Predictions of a model fitted to DFT for known or invented materials (not first-principles results):

Calculations on AgI3 (silver iodide) [Pnma] with ML-r2SCAN and r2SCAN+rVV10 yield a static ε_r of 12.3.
Calculations on NiTi3O8 (nickel titanium oxide) [Cmmm] with ML-r2SCAN+U, with HSE06's ε∞ yield a static ε_r of 81.
With ML-r2SCAN+U and HSE06, we obtain for Ca2CoAlO5 (calcium cobalt aluminum oxide) [Pnma] a static ε_r of 14.8.
Calculations on La2Si2O7 [P21/c] with ML-r2SCAN and HSE06 yield a static ε_r of 13.1.
Calculations on BeO [Pm-3n] with ML-r2SCAN yield a static ε_r of 6.6.
Calculations on Ba4Sr2Cr3N9 (barium strontium chromium nitride) [P21] with ML-r2SCAN yield a static ε_r of 18.4.
With ML-r2SCAN, we obtain for Sr5Ge2N6 [P212121] a static ε_r of 17.6.
With ML-r2SCAN, we obtain for Ba2EuAlO5 (barium europium aluminum oxide) [P21] a static ε_r of 20.9.
With ML-r2SCAN+U and HSE06, we obtain for NaMnBe2S6 (sodium manganese beryllium sulfide) [C2/c] a static ε_r of 15.0.
Calculations on Cs2CeSc2GeS8 [P-1] with ML-r2SCAN yield a static ε_r of 12.2.
With ML-HSE06, we obtain for BaLa4Si4O15 [P3c1] a static ε_r of 17.4.
Calculations on Li2Si3O7 [Cmc21] with ML-r2SCAN yield a static ε_r of 5.36.